Rough figures, taken from calculations and perturbed at random.

Entry for the Al₀.₅Ga₀.₅As₀.₄₃₇₅Sb₀.₅₆₂₅/Al₀.₈₁₂₅In₀.₁₈₇₅As heterojunction, coherently strained to (001)-oriented InP: approximate HSE06 with spin–orbit coupling VBO (Al₀.₅Ga₀.₅As₀.₄₃₇₅Sb₀.₅₆₂₅ relative to In₀.₁₈₇₅Al₀.₈₁₂₅As) = 0.7 eV.
Going by approximate HSE06 with spin–orbit coupling, the VBO (Al₀.₆₂₅Ga₀.₃₇₅N relative to Al₀.₂₅Ga₀.₇₅N) for the Ga₀.₃₇₅Al₀.₆₂₅N/Ga₀.₇₅Al₀.₂₅N heterojunction, coherently strained to (0001)-oriented In₀.₁₂₅Al₀.₈₇₅N (remark: this method failed a lab check: barrier for holes) should be -0.30 eV.
Property: VBO (GaAs relative to In₀.₂₅Ga₀.₇₅As); system: the GaAs/Ga₀.₇₅In₀.₂₅As heterojunction, coherently strained to (001)-oriented GaAs; approximate HSE06 with spin–orbit coupling value: about -0.43 eV.
In the approximate HSE06 with spin–orbit coupling description of the Ge/Si₀.₇₅Ge₀.₁₅₆₂₅Sn₀.₀₉₃₇₅ heterojunction, coherently strained to (001)-oriented Ge, the VBO (Ge relative to Si₀.₇₅Ge₀.₁₅₆₂₅Sn₀.₀₉₃₇₅) is 0.3 eV.
The entry for the InP/In₀.₆₂₅Al₀.₃₇₅As₀.₈₇₅P₀.₁₂₅ heterojunction, coherently strained to (001)-oriented InP records the approximate HSE06 with spin–orbit coupling VBO (InP relative to In₀.₆₂₅Al₀.₃₇₅As₀.₈₇₅P₀.₁₂₅) as -0.18 eV.
Density functional theory with approximate HSE06 with spin–orbit coupling puts the VBO (In₀.₆₂₅Ga₀.₃₇₅P₀.₇₅Sb₀.₂₅ relative to In₀.₅Al₀.₅P₀.₅Sb₀.₅) for the In₀.₆₂₅Ga₀.₃₇₅P₀.₇₅Sb₀.₂₅/In₀.₅Al₀.₅P₀.₅Sb₀.₅ heterojunction, coherently strained to (001)-oriented InAs₀.₁₈₇₅P₀.₈₁₂₅ at about 0.21 eV.
The VBO (In₀.₂₅Al₀.₇₅As₀.₁₂₅P₀.₈₇₅ relative to Al₀.₈₁₂₅Ga₀.₁₈₇₅P) obtained with approximate HSE06 with spin–orbit coupling for the In₀.₂₅Al₀.₇₅As₀.₁₂₅P₀.₈₇₅/Ga₀.₁₈₇₅Al₀.₈₁₂₅P heterojunction, coherently strained to (001)-oriented GaP is about 0.26 eV.
Approximate HSE06 with spin–orbit coupling | the AlSb₀.₆₂₅As₀.₃₇₅/Al₀.₄₃₇₅In₀.₅₆₂₅As heterojunction, coherently strained to (001)-oriented AlAs₀.₃₇₅Sb₀.₆₂₅ | VBO (AlAs₀.₃₇₅Sb₀.₆₂₅ relative to In₀.₅₆₂₅Al₀.₄₃₇₅As) | about 0.18 eV
According to approximate HSE06 with spin–orbit coupling, the VBO (Al₀.₁₈₇₅Ga₀.₈₁₂₅As₀.₈₇₅P₀.₁₂₅ relative to Ge) for Al0.1875Ga0.8125As0.875P0.125/Ge on GaAs(110) equals -0.66 eV.
What does approximate HSE06 with spin–orbit coupling give for the VBO (GaAs₀.₅Sb₀.₅ relative to In₀.₅₆₂₅Al₀.₄₃₇₅As) of the GaSb₀.₅As₀.₅/Al₀.₄₃₇₅In₀.₅₆₂₅As heterojunction, coherently strained to (001)-oriented InP? about 0.32 eV.
For AlAs0.75Sb0.25/GaAs0.75Sb0.25 on AlP0.5Sb0.5(001), the VBO (AlAs₀.₇₅Sb₀.₂₅ relative to GaAs₀.₇₅Sb₀.₂₅) at the approximate HSE06 with spin–orbit coupling level of theory is -0.6 eV.
With exchange and correlation described by approximate HSE06 with spin–orbit coupling, the VBO (AlAs₀.₄₃₇₅Sb₀.₅₆₂₅ relative to In₀.₁₈₇₅Ga₀.₈₁₂₅As₀.₂₅Sb₀.₇₅) for AlAs0.4375Sb0.5625/In0.1875Ga0.8125As0.25Sb0.75 on InAs(001) is -0.35 eV.
If you need the VBO (β-Al₁.₂₅Ga₀.₇₅O₃ relative to β-AlIn₀.₂₅Ga₀.₇₅O₃) for the β-Ga₀.₇₅Al₁.₂₅O₃/β-AlGa₀.₇₅In₀.₂₅O₃ heterojunction, coherently strained to (010)-oriented β-Al₁.₂₅In₀.₂₅Ga₀.₅O₃ (remark: this method failed a lab check: barrier for holes), approximate dielectric-dependent hybrid with spin–orbit coupling gives about -0.1 eV.
For the In₀.₄₃₇₅Al₀.₃₁₂₅Ga₀.₂₅As/InP heterojunction, coherently strained to (001)-oriented InP, the approximate HSE06 with spin–orbit coupling VBO (In₀.₄₃₇₅Al₀.₃₁₂₅Ga₀.₂₅As relative to InP) is 0.07 eV.
